Machine-learning estimates, not calculations

β-Ga2O3 in C2/m, Nb_Ga substitutional defect adjacent to Na on the Ga sublattice / ML-predicted HSE06 / neutral binding energy: 5.81 eV
monoclinic ZrO2 in P21/c, La in place of one Zr atom next to W at a Zr site / ML-HSE06 / E_B (neutral): 3.19 eV
monoclinic HfO2 in P21/c, nearest-neighbor pair of interstitial oxygen and a Na_i interstitial / ML-predicted HSE06 / binding energy (positive if they attract) (Fermi level at the conduction band's bottom): 0.59 eV
4H-SiC, Ti-on-Si substitution as a nearest neighbour of the Ga_C substitutional defect / estimated HSE06 / charge-conserving binding energy for Ga_C(+2) + Ti_Si(0) → Ga_C–Ti_Si(+2): 0.76 eV